Crystal	Symmetry	System	Functional	Remark	Result
InGaAg₂Ge₃S₁₃	P2₁	-	ML-r2SCAN+rVV10	-	CBM effective mass 0.86 m_e
amorphous Si₀.₄₄Ta₀.₄Sc₀.₁₆O₀.₈₄₈N₀.₈₄₈	-	-	ML-r2SCAN meta-GGA	a learned potential made the glass	static dielectric constant 15.3
amorphous As₃Se₉₁Te₆	-	-	ML-r2SCAN with HSE06's shift	a learned potential made the glass; this method failed a lab check	predicted Tauc gap energy E_T 1.31 eV
Ca₃In₂Se₆	R3̄m	-	ML-r2SCAN+rVV10	-	incompressibility 35.0 GPa
rhombohedral RbErO₂ (0001) with a trigonal Zr₅Te₆ (101̄0) overlayer	-	-	ML-r2SCAN+rVV10 with HSE06 band edges	this method failed a lab check; 4f levels left out	n-type Schottky barrier 4.40 eV
Al₆TlGaP₈	P4̄3m	-	ML-HSEsol	without LO-TO splitting	highest Γ-point phonon frequency 452 cm⁻¹
Sc₂AlFe	Cmcm	-	ML-r2SCAN meta-GGA	-	predicted electronic band gap 0.00 eV
MgNiAl₂	Cmcm	neutral Al vacancy defect (VAl), Al-rich growth conditions	ML-r2SCAN meta-GGA	-	formation enthalpy 2.22 eV
junction between LaGaO₃ and K₀.₅Ag₀.₅TaO₃ on a (001) KTaO₃ substrate	-	-	an ML model of a dielectric-dependent hybrid with spin–orbit coupling	this method failed a lab check	CBO (K₀.₅Ag₀.₅TaO₃ relative to LaGaO₃) -1.69 eV
In0.0625Ga0.9375P0.6875Sb0.3125/Al0.5625Ga0.4375As on GaAs(001)	-	-	ML-HSE06 with spin–orbit coupling	this method failed a lab check	VBO (In₀.₀₆₂₅Ga₀.₉₃₇₅P₀.₆₈₇₅Sb₀.₃₁₂₅ relative to Al₀.₅₆₂₅Ga₀.₄₃₇₅As) 0.53 eV
Ag3VTe4	Pm	-	ML-r2SCAN meta-GGA	-	formation energy per atom -0.16 eV/atom
DyZrZn2Ga2	P3m1	-	ML-r2SCAN meta-GGA	-	bulk resistivity at room temperature 24.4 μΩ-cm